Estimates from a network trained on simulations for real and hypothetical materials.

With ML-DFT-r2SCAN, we obtain for CaUO₄ in P2/c (remark: without LO-TO splitting) a highest Γ-point phonon frequency of 756 1/cm.

With ML-DFT-r2SCAN, we obtain for CaCo₂BP in I4mm (remark: without LO-TO splitting) a highest Γ-point phonon frequency of 559 1/cm.

Calculations on Ga5Rh3Se3 in Pmm2 with ML-DFT-r2SCAN (remark: without LO-TO splitting) yield a highest Γ-point phonon frequency of 285 1/cm.

With ML-DFT-r2SCAN, we obtain for LuScO₃ in P6₃/mmc (remark: without LO-TO splitting) a highest Γ-point phonon frequency of 705 1/cm.

With ML-DFT-r2SCAN, we obtain for MgCd₂Sb₂ in I4₁/acd (remark: without LO-TO splitting) a highest Γ-point phonon frequency of 230 1/cm.

With ML-DFT-r2SCAN, we obtain for PbSe₂ in I4/mcm (remark: without LO-TO splitting) a highest Γ-point phonon frequency of 252 1/cm.

Calculations on Ba₃MgCoO₆ in R3̄c with ML-DFT-r2SCAN (remark: without LO-TO splitting) yield a highest Γ-point phonon frequency of 562 1/cm.

Calculations on AgGa₂O₃(OH) in Pmn2₁ with ML-DFT-r2SCAN (remark: without LO-TO splitting) yield a highest Γ-point phonon frequency of 2834 1/cm.